Within ML-r²SCAN with HSE06 band edges, ZrVSi on top of InGaAs2 (110) (remark: this method failed a lab check) is found to have an electron Schottky barrier of -0.14 eV. HfB2 on top of ZnS (001) was studied in ML-r²SCAN with HSE06 band edges (remark: this method failed a lab check), where its electron Schottky barrier equals 0.91 eV. NbPd3 on SiGe(001) was studied in ML-r²SCAN with HSE06 band edges (remark: this method failed a lab check), where its electron Schottky barrier equals 0.69 eV. Within ML-r²SCAN with HSE06 band edges, NbAl3 on top of Si (100), with interfacial Cl (remark: this method failed a lab check) is found to have an electron Schottky barrier of 0.39 eV. RhSb on top of InP (100) was studied in ML-r²SCAN with HSE06 band edges (remark: this method failed a lab check), where its electron Schottky barrier equals 0.43 eV. MgIn on top of AlGaN2 (000-1) was studied in ML-r²SCAN with HSE06 band edges (remark: this method failed a lab check), where its electron Schottky barrier equals 1.44 eV. Within ML-r²SCAN with HSE06 band edges, ScGe on top of GaSb (100) (remark: this method failed a lab check) is found to have an electron Schottky barrier of 0.22 eV. LaPd5 on top of ZnO (0001) was studied in ML-r²SCAN with HSE06 band edges (remark: this method failed a lab check), where its electron Schottky barrier equals -0.60 eV. Ca2In on top of diamond (111) was studied in ML-r²SCAN with HSE06 band edges (remark: this method failed a lab check), where its electron Schottky barrier equals 4.10 eV. Pt2Te3 on top of GaN (0001) was studied in ML-r²SCAN with HSE06 band edges (remark: this method failed a lab check), where its electron Schottky barrier equals 0.40 eV. Within ML-r²SCAN with HSE06 band edges, Ta2Co on diamond(001) (remark: this method failed a lab check) is found to have an electron Schottky barrier of 4.08 eV. NbCr2 on β-Ga2O3(001) was studied in ML-r²SCAN with HSE06 band edges (remark: this method failed a lab check), where its electron Schottky barrier equals 0.15 eV. NbRh on GaP(001) was studied in ML-r²SCAN with HSE06 band edges (remark: this method failed a lab check), where its electron Schottky barrier equals 1.13 eV. Within ML-r²SCAN with HSE06 band edges, CoSn2 on ZnO(10-10) (remark: this method failed a lab check) is found to have an electron Schottky barrier of -0.02 eV. Within ML-r²SCAN with HSE06 band edges, LaH2 on top of α-Ga2O3 (0001) (remark: this method failed a lab check) is found to have an electron Schottky barrier of 0.06 eV. Within ML-r²SCAN with HSE06 band edges, RhBi on top of AlN (000-1) (remark: this method failed a lab check) is found to have an electron Schottky barrier of 3.71 eV. Hf5Sn3 on top of β-Ga2O3 (001) was studied in ML-r²SCAN with HSE06 band edges (remark: this method failed a lab check), where its electron Schottky barrier equals -0.06 eV. Within ML-r²SCAN with HSE06 band edges, HfRh3 on top of GaN (0001) (remark: this method failed a lab check) is found to have an electron Schottky barrier of 1.36 eV. Within ML-r²SCAN with HSE06 band edges, MnSi on top of SiGe (100) (remark: this method failed a lab check) is found to have an electron Schottky barrier of 0.70 eV. Nb3Ge on top of GaN (000-1) was studied in ML-r²SCAN with HSE06 band edges (remark: this method failed a lab check), where its electron Schottky barrier equals 0.82 eV. TiGa3 on ZnO(10-10) was studied in ML-r²SCAN with HSE06 band edges (remark: this method failed a lab check), where its electron Schottky barrier equals -0.31 eV. VNi2 on top of c-BN (001) was studied in ML-r²SCAN with HSE06 band edges (remark: this method failed a lab check), where its electron Schottky barrier equals 3.33 eV. PtCoO2 on top of O-terminated diamond (100) was studied in ML-r²SCAN with HSE06 band edges (remark: this method failed a lab check), where its electron Schottky barrier equals 3.08 eV. Within ML-r²SCAN with HSE06 band edges, Hf on top of AlN (000-1) (remark: this method failed a lab check) is found to have an electron Schottky barrier of 0.82 eV.